Surrogate-model predictions

According to surrogate HSE06, a nearest-neighbor pair of a W vacancy and Li in place of one W atom in 2H-WS2 [P63/mmc] has a binding energy (attraction positive) for Li_W(-1) + v_W(0) → Li_W–v_W(-1) of 2.09 eV.
At the ML-estimated HSE06 level, the Sn_Zn-Co_i complex in wurtzite ZnO [P63mc] shows a binding energy (positive if they attract) (Fermi level at the valence band's top) of -2.07 eV.
According to surrogate HSE06, substitutional Ga on the Al site and Na occupying one Al site side by side in wurtzite AlN has an association energy for Ga_Al(0) + Na_Al(-1) → Ga_Al–Na_Al(-1) of 0.03 eV.
According to surrogate HSE06, substitutional La on the Mg site directly beside the Sb-on-Mg substitution in rock-salt MgO has a binding energy of the -1 complex of 0.91 eV.
At the surrogate HSE06 level, substitutional Ga on the P sublattice paired with Lu on the In site in zinc-blende InP shows a binding energy (positive if they attract) (Ga_P(+1) + Lu_In(0) → Ga_P–Lu_In(+1)) of 0.23 eV.
At the ML-HSE06 level, the Ba_Zr-Li_i pair in monoclinic ZrO2 [P21/c] (remark: shallow levels aren't counted) shows a +1/-1 level relative to the VBM of 1.46 eV.
According to estimated HSE06, Pd occupying one Si site and an interstitial Si atom side by side in diamond cubic Si [Fd-3m] (remark: shallow levels aren't counted) has a thermodynamic charge transition level (+1/0) from the valence band of 0.49 eV.
At the ML-estimated HSE06 level, a vacant Zn site next to a vacancy on the Zn site in ZnTe [F-43m] (remark: shallow levels aren't counted) shows a 0/-2 thermodynamic level (from VBM) of 0.59 eV.
At the estimated HSE06 level, the Hf_Zr-Cu_i pair in Hf0.5Zr0.5O2 in hafnia's polar orthorhombic form, with Hf and Zr in alternate (001) planes shows a binding energy (positive if they attract) (between neutral defects) of 0.27 eV.
According to ML-HSE06, the nearest-neighbour configuration of the H interstitial and Cd substituting for In in bixbyite In2O3 [Ia-3] has a reaction energy gain for Cd_In(-1) + H_i(+1) → Cd_In–H_i(0) of 0.73 eV.
According to estimated r2SCAN, Pd in interstitial configuration with charge +3 in Y3Al5O12 [Ia-3d] (garnet) has a hopping barrier for long-range diffusion of 1.09 eV.
At the surrogate HSE06 level, Li in place of one Al atom paired with a vacant O site in alpha-Al2O3 (remark: shallow levels aren't counted) shows a 0/-1 thermodynamic level (from VBM) of 4.63 eV.
At the ML-predicted HSE06 level, the Zn-on-Ge substitution immediately neighbouring Al at a site normally held by Ge in alpha-quartz GeO2 [P3121] shows a Fermi-level-dependent binding energy at mid-gap of -0.35 eV.
According to estimated HSE06, interstitial Li next to interstitial vanadium (V, which isn't a vacancy) in zinc-blende GaSb [F-43m] (remark: shallow levels aren't counted) has a (+/2+) thermodynamic transition level below the conduction band edge of 0.37 eV.
According to ML-HSE06, Pt occupying one Si site next to the C_Si substitutional defect in 3C-SiC [F-43m] (remark: shallow levels aren't counted) has a +1/0 level, VBM-referenced of 0.42 eV.
At the ML-estimated HSE06 level, a complex of substitutional carbon on the oxygen sublattice and substitutional lutetium on the hafnium sublattice in polar orthorhombic HfO2 shows a pair binding energy (C_O(+6) + Lu_Hf(-1) → C_O–Lu_Hf(+5)) of 1.22 eV.